tetragonal GaMg2CuSe4 [I-42m], selenium-site nitrogen by ML-DD-RSH-CAM (remark: further charges may be stable) => trap level E_t − E_v (0/-1) 1.65 eV
CsOH [Pnma], C on O's site by ML-HSE06 (remark: further charges may be stable) => trap level E_t − E_v (0/-1) 4.31 eV
Dy2O3 [C2/m], N on O's site by ML-r²SCAN with HSE06 band edges (remark: further charges may be stable; 4f levels left out) => trap level E_t − E_v (0/-1) 1.99 eV
monoclinic ZnCdSe2 [Cm], selenium-site nitrogen by ML-HSE06 (remark: further charges may be stable) => trap level E_t − E_v (0/-1) 0.06 eV
rhombohedral InCdSbTe [R3m], antimony-site carbon by ML-HSE06 (remark: further charges may be stable) => trap level E_t − E_v (0/-1) 0.01 eV
tetragonal Sn2PdRuTa2 [I-42d], tin-site indium by ML-r²SCAN with HSE06 band edges (remark: further charges may be stable) => trap level E_t − E_v (0/-1) 0.00 eV
triclinic Y2BaSi2O7F2 [P-1], silicon-site aluminum by ML-r²SCAN with HSE06 band edges (remark: further charges may be stable) => trap level E_t − E_v (0/-1) 1.46 eV
sulvanite-type copper tantalum telluride, tantalum-site hafnium by ML-r²SCAN+rVV10 with HSE06 band edges (remark: further charges may be stable) => trap level E_t − E_v (0/-1) 0.09 eV
KNa2YSi6O15 [Imma], N on O's site by ML-r²SCAN with HSE06 band edges (remark: further charges may be stable) => trap level E_t − E_v (0/-1) 2.91 eV
orthorhombic TiK2N2 [Ibam], nitrogen-on-titanium antisite by ML-DD-RSH-CAM (remark: further charges may be stable) => trap level E_t − E_v (0/-1) 2.47 eV
alpha-trimagnesium diantimonide, antimony-site carbon by ML-HSE06 (remark: further charges may be stable) => trap level E_t − E_v (0/-1) 0.00 eV
orthorhombic AlMgF5 [C222_1], magnesium-on-aluminum antisite by ML-r²SCAN with HSE06 band edges (remark: further charges may be stable) => trap level E_t − E_v (0/-1) 3.19 eV
orthorhombic BaB2Se6 [Cmce], selenium-site antimony by ML-r²SCAN with HSE06 band edges (remark: further charges may be stable) => trap level E_t − E_v (0/-1) 1.35 eV
monoclinic BiAs3S6 [Cm], vacant arsenic site by ML-HSE06 (remark: further charges may be stable) => trap level E_t − E_v (0/-1) 0.36 eV
Ag2Mo2O7 [P-1], Ir on Mo's site by ML-HSE06 (remark: further charges may be stable) => trap level E_t − E_v (0/-1) 0.87 eV
tetragonal AlGaP2 [P-4m2], aluminum-site ruthenium by ML-r²SCAN with HSE06 band edges (remark: further charges may be stable) => trap level E_t − E_v (0/-1) 1.53 eV
MgZn7O8 [Cm], Li on Mg's site by ML-r²SCAN with HSE06 band edges (remark: further charges may be stable) => trap level E_t − E_v (0/-1) 0.56 eV
tetragonal Zn2TeS [I-42d], zinc-site zirconium by ML-r²SCAN+rVV10 with HSE06 band edges (remark: further charges may be stable) => trap level E_t − E_v (0/-1) 2.46 eV
beta-NaFeO2-type lithium selenogallate, selenium-site iodine by ML-r²SCAN+rVV10 with HSE06 band edges (remark: further charges may be stable) => trap level E_t − E_v (0/-1) 2.63 eV
Mg2GeO4 [Pnma], Sb on Ge's site by ML-r²SCAN with HSE06 band edges (remark: further charges may be stable) => trap level E_t − E_v (0/-1) 4.30 eV
orthorhombic Al2Sr2O5 [Ima2], oxygen self-interstitial by ML-r²SCAN with HSE06 band edges (remark: further charges may be stable) => trap level E_t − E_v (0/-1) 1.29 eV
rhombohedral Ba2OGeN2 [R-3m], oxygen-site fluorine by ML-DD-RSH-CAM (remark: further charges may be stable) => trap level E_t − E_v (0/-1) 3.27 eV
tetragonal RhBiLi2K2F12 [I4/m], vacant rhodium site by ML-DD-RSH-CAM (remark: further charges may be stable) => trap level E_t − E_v (0/-1) 3.59 eV
orthorhombic indium orthophosphate (InPO4) [Cmcm], indium-site magnesium by ML-r²SCAN with HSE06 band edges (remark: further charges may be stable) => trap level E_t − E_v (0/-1) 1.44 eV